Estimates, from a fitted model

# ML-estimated volume per atom V₀ [Å³ per atom]; ML-estimated enthalpy of formation ΔH_f [eV atom⁻¹]; ML-estimated polycrystalline bulk modulus [GPa]
YbTlIr is 21.2, -0.46, 103
MoVONCl6 is 23.7, -1.13, 12.6
CaOs0.1Ga3.9 is 19.72, -0.37, 63
NbI4F is 34.3, -0.97, 13.2
KAsO1.8S0.2 is 19.01, -1.65, 25.7
Nb4CoAs is 16.20, -0.38, 204
MgAgAs3O9 is 12.90, -1.57, 82
Ba3NaEu3Mo6O20 is 12.99, -2.65, 163